# Surrogate-model predictions for real and hypothetical materials

Compound; Theory; Interface energy [J/m²]
TiZn2 on SiGe(001); ML-r2SCAN; 0.55